A fitted model's guesses for materials that may not exist (not calculations):

Calculations on hexagonal Al$_2$GeSb$_2$ [No. 194] with ML-r²SCAN+rVV10 yield an elastic shear modulus of 26.1 GPa.
Calculations on orthorhombic Rh$_4$Ag$_7$TlY$_{12}$ [No. 65] with ML-r2SCAN yield an elastic shear modulus of 29.1 GPa.
Calculations on monoclinic AuTaSc$_4$N$_3$ [No. 6] with ML-PBEsol yield an elastic shear modulus of 92 GPa.
Calculations on tetragonal Ni$_3$Au [No. 139] with ML-r2SCAN yield an elastic shear modulus of 65 GPa.
With ML-r2SCAN, we obtain for orthorhombic Ag$_2$RhBa$_5$O [No. 36] an elastic shear modulus of 9.4 GPa.
Calculations on triclinic ZnRh$_6$Ni$_8$ [No. 2] with ML-r2SCAN yield an elastic shear modulus of 94 GPa.
With ML-r2SCAN, we obtain for hexagonal Zn$_3$CuSc$_3$Si$_2$ [No. 189] an elastic shear modulus of 72 GPa.
With ML-r2SCAN, we obtain for triclinic Ti$_5$ScC$_4$N$_2$ [No. 1] an elastic shear modulus of 194 GPa.
With ML-r2SCAN, we obtain for ZnAl2B2 [Cmmm] an elastic shear modulus of 70 GPa.
With ML-r2SCAN, we obtain for trigonal IrTiSrO$_6$ [No. 149] an elastic shear modulus of 43.8 GPa.
Calculations on Ca2EuGa4IrPt3 [P-4m2] with ML-r2SCAN yield an elastic shear modulus of 33.1 GPa.
With ML-r2SCAN, we obtain for orthorhombic Sc$_3$Ge$_2$S [No. 71] an elastic shear modulus of 41.0 GPa.